Within ML-DFT-r2SCAN, cubic ordered Ta0.125Nb0.875 (Im-3m) is found to have an αV/3 at 300 K of 7 ppm/K. A neutral missing fluorine atom (v_F) in cubic N4O2F9 (I23) (fluorine chemical potential at its upper limit) was studied in ML-DFT-r2SCAN, where its E_f equals 1.5 eV.